Estimates, from a fitted model

compound | ML-estimated forbidden gap [eV]
CrCuS4 0.75
Bi4Pb7O13 2.44
Ga1.8Ag0.5S2.5 2.82
Cu0.925In0.925Mn0.15Se1.84S0.16 1.22
Mn2Sb2S3O2 1.79
Cs3Bi1.21Sb0.79Br9 2.40
Na5SmSiSe6 2.50
Rb3InP2 1.25
MgS2 3.41
Na2In2GeTe6 1.46
FeSi2Se2N2O6 2.86
Ba0.96Eu0.04TeS3 2.00
Cs2Zn6S7 [P42nm] 3.63
Lu1.6Ba6Dy0.4W3O18 3.79
P0.01Te0.01Cl0.99Se0.99 2.50
Ca4Ge3S9Cl2 2.95
Rb3Na(WO4)2 5.57
Pb0.3Sr0.7S 2.19
CuCo(CN)4 3.08
CsTl0.84Br0.1Cl2.9 2.44
CaGeSb2 0.56
Cd5Ga2Se8 1.90
AgAl(SiTe3)2 1.31
Cu8SiSe5.99S0.01 1.35